Rough figures, taken from calculations and perturbed at random

{"formula": "wurtzite BeO", "case": "B substituting for Be and the O monovacancy side by side", "xc": "approximate HSE06", "remark": "B_Be–v_O can rearrange into a lower defect", "fixed-charge binding energy (q = +3) [eV]": -1.32}
{"formula": "sinoite (Si2N2O)", "case": "one H atom in an interstitial position next to B occupying one Si site", "xc": "approximate HSE06", "binding energy with pair and constituents neutral [eV]": 4.88}
{"formula": "monoclinic HfO2", "case": "C on O's site next to interstitial Li", "xc": "approximate HSE06", "remark": "the host may rearrange around C_O–Li_i(+7); C_O–Li_i(+7) may not be converged; C_O–Li_i(+5) may not be converged", "+7/+5 transition level relative to the CBM (downward) [eV]": 4.56}
{"formula": "silicon", "case": "Se on Si's site next to a vacancy of Si", "xc": "approximate HSE06", "remark": "at or just beyond a band edge in HSE06", "thermodynamic charge transition level (+2/+1) from the valence band [eV]": 0.05}
{"formula": "rhombohedral LaAlO3", "case": "extra, interstitial H atom beside Mg replacing an Al atom", "xc": "approximate HSE06", "transition level below conduction band (0/-2) [eV]": 0.7}
{"formula": "diamond-cubic Ge", "case": "sulfur at a germanium site paired with interstitial oxygen", "xc": "approximate HSE06", "ε(+1/0) measured down from the conduction band edge [eV]": 0.73}
{"formula": "Hf0.5Zr0.5O2 in hafnia's polar orthorhombic form, with Hf and Zr in alternate (001) planes", "case": "La on Zr's site next to Ta on Hf's site", "xc": "approximate HSE06", "complex binding energy for total charge 0 [eV]": 0.27}
{"formula": "wurtzite GaN", "case": "complex of substitutional Li on the Ga sublattice and Li in place of one Ga atom", "xc": "approximate HSE06", "remark": "the host may rearrange around Li_Ga–Li_Ga(-1)", "E(-1/-3) − E_VBM [eV]": 1.8}
{"formula": "4H-SiC", "case": "complex of Al on the Si site and an As_Si substitution", "xc": "approximate HSE06", "neutral complex dissociation energy [eV]": 3.53}
{"formula": "monoclinic ZrO2", "sg": "P21/c", "case": "Ga on Zr's site next to N on O's site", "xc": "approximate HSE06", "charge-neutral pair binding energy [eV]": 1.97}
{"formula": "SiGe", "sg": "F-43m", "case": "Fe migration by the interstitial mechanism, ordered zinc-blende, charge 0, unpaired electrons: 2", "xc": "approximate r2SCAN", "remark": "The search reached its limit of time before it had tried every likely hop, so a lower path is likelier than usual", "hopping barrier for long-range diffusion (in all three dimensions) [eV]": 1}
{"formula": "A-La2O3", "case": "Zr_La-V_La complex", "xc": "approximate HSE06", "remark": "the host may rearrange around Zr_La–v_La(+1); the host may rearrange around Zr_La–v_La(0)", "transition level above valence band (+1/0) [eV]": 1.42}
{"formula": "β-Ga2O3", "case": "nearest-neighbour configuration of Ti substituting for Ga and the Zn-on-Ga substitution", "xc": "approximate HSE06", "pair binding energy at total charge +1 [eV]": 0.42}
{"formula": "cubic CdTe", "case": "complex of Ag replacing a Cd atom and a Te vacancy", "xc": "approximate HSE06", "binding energy (attraction positive) for Ag_Cd(-1) + v_Te(0) → Ag_Cd–v_Te(-1) [eV]": 0.08}
{"formula": "bulk 2H-WS2", "case": "N_S-Nb_W pair", "xc": "approximate HSE06", "binding energy (positive if they attract) (between neutral defects) [eV]": 0.04}
{"formula": "zincite (ZnO)", "case": "Al_Zn-In_Zn pair", "xc": "approximate HSE06", "binding energy (positive if they attract) (Al_Zn(+1) + In_Zn(+1) → Al_Zn–In_Zn(+2)) [eV]": -0.22}
{"formula": "zinc-blende InP", "case": "vacant In site adjacent to substitutional Sn on the In site", "xc": "approximate HSE06", "remark": "Sn_In–v_In can rearrange into a lower defect; v_In can rearrange into a lower defect", "stabilization energy of the pair in Sn_In(+1) + v_In(-3) → Sn_In–v_In(-2) [eV]": 0.8}
{"formula": "bixbyite Sc2O3", "case": "Si-on-Sc substitution next to one Si atom in place of a host Sc atom", "xc": "approximate HSE06", "complex binding energy for total charge 0 [eV]": 0.84}
{"formula": "α-quartz SiO2", "case": "gallium replacing a silicon atom next to a Ga_Si substitution", "xc": "approximate HSE06", "binding energy (positive if they attract) (between neutral defects) [eV]": 0.72}
{"formula": "zinc-blende ZnS", "case": "Cl on S's site next to interstitial H", "xc": "approximate HSE06", "binding energy in the neutral charge state [eV]": 2.13}
{"formula": "cuprite Cu2O", "case": "As interstitial in the -1 charge state", "xc": "approximate r2SCAN", "remark": "The lowest form's or the saddle's largest moves, in the smaller cell and then in HSE06, add up to over 0.8 Å, so HSE06's value is less sure", "kinetic barrier to long-range diffusion (in all three dimensions) [eV]": 0.96}
{"formula": "beta-Si3N4", "case": "C_N-Hf_Si complex", "xc": "approximate HSE06", "+1/0 level, VBM-referenced [eV]": 1.32}
{"formula": "wurtzite AlN", "sg": "P63mc", "case": "nearest-neighbour pair of the C-on-N substitution and a single Be atom replacing Al", "xc": "approximate HSE06", "equilibrium binding energy at mid-gap [eV]": -0.57}
{"formula": "InGaZnO4", "sg": "P2/m", "case": "missing In atom beside Mg in place of one Zn atom, an ordered alloy", "xc": "approximate HSE06", "remark": "Mg_Zn–v_In(-2) can rearrange into a lower defect; Mg_Zn–v_In(-3) can rearrange into a lower defect; Mg_Zn–v_In can rearrange into a lower defect", "-2/-3 level relative to the VBM [eV]": 1.02}